compound & space group & case & method & remark & result \\
\hline
AlGe3N5 & Cc & - & ML-DFT-r2SCAN & - & bulk modulus 176 GPa \\
junction between In$_{0.5}$Ga$_{0.5}$As$_{0.9375}$Sb$_{0.0625}$ and Zn$_{0.125}$Mg$_{0.875}$S$_{0.0625}$Se$_{0.9375}$, pseudomorphic on InP(001) & - & - & ML-HSE06 + SOC & this method failed a lab check & hole barrier from the first layer into the second 1.79 eV \\
LaSbO4 & P21/c & at 300 K & ML-DFT-r2SCAN & - & isotopically pure lattice thermal conductivity 3.4 W/(m K) \\
amorphous Ti-Se-Sb-Al (24 at.% Se, 13 at.% Sb and 13 at.% Al, balance Ti) & - & - & ML-r2SCAN+rVV10 & a learned potential made the glass & density 4.88 g/cm³ \\
triclinic Ta$_5$VSb$_3$As$_3$O$_{24}$ & P$\bar{1}$ & - & ML-r2SCAN+U & - & estimated band gap 1.77 eV \\
monoclinic CsVO$_3$ & Cm & (201) surface plane, from the bulk band edges & ML-DFT-r2SCAN & - & ionization potential 6.52 eV \\
monoclinic BaTiSi$_2$O$_7$ & C2 & - & ML-DFT-r2SCAN & - & hole mass 3.10 m_e \\
GaSb(001)/Rh$_2$Si interface & - & - & ML-DFT-r2SCAN & - & interface energy 0.77 J/m² \\